Estimates, from a fitted model

Table. ML-estimated direct gap [eV].
As3 Ba5 Co2 Rb3 S16: 2.1
GaBr2F: 4.9
Cs1 K1 Pt1 Se4: 1.6
Be1 Ge1 La1 N3: 3.8
Rb<sub>2</sub>AgBiBr<sub>1.25</sub>I<sub>4.75</sub>: 2.1
H<sub>6</sub>AuC<sub>3</sub>OIN<sub>2</sub>: 3.1
In<sub>1.98</sub>Pt<sub>0.02</sub>O<sub>3</sub>: 3.0
Cl2 Mg2 O5 Te2: 5.1